Machine-learning estimates, not calculations

ML-predicted HSE06 predicts that a Te_N substitution paired with an extra, interstitial nitrogen atom in wurtzite GaN has a pair binding energy (Te_N(+1) + N_i(0) → Te_N–N_i(+1)) of -0.35 eV.